# A fitted model's guesses for real and hypothetical materials (not calculations)

ML-r²SCAN predicts that B₆W in Pmmm has a bare plasma frequency ω_pl of 4.37 eV.

ML-r²SCAN predicts that FePd₄Pt₃ in Amm2 has a bare plasma frequency ω_pl of 5.04 eV.

ML-r²SCAN predicts that IrP₄ in P2₁/c has a bare plasma frequency ω_pl of 3.17 eV.

ML-r²SCAN gives Al₃BiMn₄ in P4/nmm a bare plasma frequency ω_pl of 3.40 eV.